Pnma Ni3B(011) on I-42m Zr3GeO8(001) | ML-r2SCAN+rVV10 (remark: this method failed a lab check) | work of separation 1.7 J/m²
ZnAl2O4(100) grown on SrMg2Sb2(10-11) | ML-r2SCAN+rVV10 (remark: this method failed a lab check) | work of separation 1.6 J/m²
BaPd(111) grown on MgGeN2(010) | ML-r2SCAN+rVV10 (remark: this method failed a lab check) | work of separation 1.5 J/m²
MgAl2Se4(0001) grown on tetragonal GeO2(100) | ML-r2SCAN+rVV10 (remark: this method failed a lab check) | work of separation 0.2 J/m²
K2Te(111) grown on PrAsTe(001) (Pnma) | ML-r2SCAN+rVV10 (remark: this method failed a lab check) | work of separation 0.5 J/m²
LaAsTe(100) grown on YVO4(100) | ML-r2SCAN+rVV10 (remark: this method failed a lab check) | work of separation 0.8 J/m²
P-3m1 Sb2Te(0001) on F-43m InAs(110) | ML-r2SCAN+rVV10 (remark: this method failed a lab check) | work of separation 0.4 J/m²
AgBr(100) grown on ZnSb(001) | ML-r2SCAN+rVV10 (remark: this method failed a lab check) | work of separation 0.6 J/m²
ThNi2(10-10) grown on AlP(110) | ML-r2SCAN+rVV10 (remark: this method failed a lab check) | work of separation 3.0 J/m²
CoSi(100) grown on BPO4(100) | ML-r2SCAN+rVV10 (remark: this method failed a lab check) | work of separation 0.3 J/m²
GaPO4(10-12) grown on SnO(001) | ML-r2SCAN+rVV10 (remark: this method failed a lab check) | work of separation 0.8 J/m²
Pmc21 ScAlN2(100) [wurtzite (11-20)] on P63mc ZnO(11-20), fit 2 | ML-r2SCAN+rVV10 (remark: this method failed a lab check) | work of separation 2.8 J/m²
PtSb(10-10) grown on MgI2(0001) | ML-r2SCAN+rVV10 (remark: this method failed a lab check) | work of separation 0.2 J/m²
LiPb(10-11) grown on ferroelectric orthorhombic HfO2(100) | ML-r2SCAN+rVV10 (remark: this method failed a lab check) | work of separation 1.1 J/m²
LiI(100) grown on NiF2(101) | ML-r2SCAN+rVV10 (remark: this method failed a lab check) | work of separation 0.6 J/m²
TaC(100) grown on Zn3P2(100), coincidence cell 2 | ML-r2SCAN+rVV10 (remark: this method failed a lab check) | work of separation 1.1 J/m²
P63/mmc Cr2AlC(0001) on Fd-3m ZnCr2O4(110) | ML-r2SCAN+rVV10 (remark: this method failed a lab check) | work of separation 2.8 J/m²
Bi2Al4O9(010) grown on Li2S(110), coincidence cell 2 | ML-r2SCAN+rVV10 (remark: this method failed a lab check) | work of separation 0.5 J/m²
Pnma Sr3GeO(010) on R3m MoS2(0001) | ML-r2SCAN+rVV10 (remark: this method failed a lab check) | work of separation 0.8 J/m²
P4/mbm Hf3Si2(100) on P-4m2 InGaP2(100) [zincblende (110)] | ML-r2SCAN+rVV10 (remark: this method failed a lab check) | work of separation 2.6 J/m²
TeO3(01-12) grown on Ni3B(010) | ML-r2SCAN+rVV10 (remark: this method failed a lab check) | work of separation 4.2 J/m²
SrZnO2(001) grown on VN(100) | ML-r2SCAN+rVV10 (remark: this method failed a lab check) | work of separation 1.6 J/m²
P63mc CdS(10-10) on F-43m BeS(111)A, fit 4 | ML-r2SCAN+rVV10 (remark: this method failed a lab check) | work of separation 0.7 J/m²
Cu(110) grown on YP(100) | ML-r2SCAN+rVV10 (remark: this method failed a lab check) | work of separation 2.0 J/m²